Estimated by a model fitted to DFT

| Compound | Space group | System | Theory | Result |
|---|---|---|---|---|
| diamond cubic Si | #227 | Ta_Si-Te_Si associate | ML-predicted HSE06 | E_bind for Fermi energy at the valence band edge (> 0 is attractive) -0.47 eV |
| 2H-MoS2 | P63/mmc | N on S's site next to a vacancy of Mo | estimated HSE06 | E_bind for N_S^{-} + V_Mo^{-} ⇌ (N_S–V_Mo)^{2-} (> 0 is attractive) -0.14 eV |
| zinc-blende Si0.5Ge0.5 | - | Mg_Ge-P_Si associate, atomically ordered alloy | surrogate HSE06 | E_bind for Mg_Ge^{0} + P_Si^{+} ⇌ (Mg_Ge–P_Si)^{+} (> 0 is attractive) 0.88 eV |
| monoclinic HfO2 | - | Nb_Hf-W_Hf associate | surrogate HSE06 | E_bind for Nb_Hf^{+} + W_Hf^{+} ⇌ (Nb_Hf–W_Hf)^{2+} (> 0 is attractive) -0.11 eV |
| wurtzite GaN | #186 | As_N-Co_i associate | ML-HSE06 | E_bind for As_N^{0} + Co_i^{2+} ⇌ (As_N–Co_i)^{2+} (> 0 is attractive) 0.28 eV |
| bixbyite In2O3 | - | Be_In-Mg_In associate | ML-HSE06 | E_bind for neutral defects (> 0 is attractive) 0.93 eV |
| theta-Al2O3 | C2/m | N on O's site next to Sr on Al's site | ML-HSE06 | E_bind for N_O^{+} + Sr_Al^{-} ⇌ (N_O–Sr_Al)^{0} (> 0 is attractive) 1.35 eV |
| C-type Y2O3 | - | Ga_Y-Te_O associate | ML-HSE06 | E_bind for Ga_Y^{2-} + Te_O^{0} ⇌ (Ga_Y–Te_O)^{2-} (> 0 is attractive) 1.47 eV |
| ZrSiO4 | #141 | Ni_Zr-Si_i associate | estimated HSE06 | E_bind for Ni_Zr^{0} + Si_i^{4+} ⇌ (Ni_Zr–Si_i)^{4+} (> 0 is attractive) 1.91 eV |
| beta-Ga2O3 | C2/m | N on O's site next to interstitial Be | ML-HSE06 | E_bind for N_O^{-} + Be_i^{2+} ⇌ (N_O–Be_i)^{+} (> 0 is attractive) 1.63 eV |
| alpha-quartz SiO2 | P3221 | Ge on Si's site next to interstitial Fe | estimated HSE06 | E_bind for Ge_Si^{0} + Fe_i^{2+} ⇌ (Ge_Si–Fe_i)^{2+} (> 0 is attractive) 0.11 eV |
| 2H-WSe2 | - | Sr_W-H_i associate | ML-predicted HSE06 | E_bind for Sr_W^{2-} + H_i^{+} ⇌ (Sr_W–H_i)^{-} (> 0 is attractive) 1.27 eV |